Estimates for ideal, clean interfaces

Calculations on P63/mmc MoSe2(0001) on P63/mmc MgMoN2(0001) with ML-r2SCAN+rVV10 yield a work of separation of 1.09 J/m².
Calculations on a film of hexagonal TiB₂(10-11) on hexagonal Ru₂B₃(10-11) with ML-r2SCAN+rVV10 yield a work of separation of 5.06 J/m².
With ML-r2SCAN+rVV10, we obtain for a film of cubic TiC(100) on cubic Fe₃O₄(100) a work of separation of 3.61 J/m².
Calculations on a film of tetragonal YSi₂(001) on half-Heusler ZrCoBi(100) with ML-r2SCAN+rVV10 (remark: this method failed a lab check: work of separation) yield a work of separation of 2.51 J/m².